Predictions of a model fitted to DFT (not calculations)

With ML-r2SCAN, we obtain for CaNaRbCl3Br (Pnma, no. 62) (temperature: 300) an isotope-pure κ_ph at T = 300 K, averaged over directions (BTE, r2SCAN) of 0.64 W/mK.
With ML-r2SCAN, we obtain for MgScLa6 (P4/mmm, no. 123) a predicted energy band gap of 0.00 eV.
Calculations on a HgMgSe (Hg fraction 0.125)/HgMgSe (Hg fraction 0.25) heterostructure grown on InP(001) with ML-HSE06 + spin-orbit coupling (remark: this method failed a lab check) yield a conduction band offset ΔE_c (positive if lower in the first layer) of -0.33 eV.
With ML-r²SCAN+D4, we obtain for PtSeS (P3m1, no. 156) a predicted energy band gap of 0.34 eV.
With ML-HSE06 with spin-orbit coupling where it matters, averaged at 300 K, over all directions, we obtain for InPtZrLi (F-43m, no. 216) an average hole effective mass (HSE06) of 0.68 m0.
Calculations on the (010) face of Ga2CuPN4 (Pmn21, no. 31) with ML-r2SCAN yield an ionisation energy of 4.96 eV.
Calculations on AgAsTeO6 (P-31c, no. 163) with ML-r2SCAN yield a m_e* of 0.34 m0.
With ML-r²SCAN+rVV10, we obtain for ML Sb2Te3 in contact with IrTe2 an ideal work of separation (unrelaxed) of 0.34 J/m².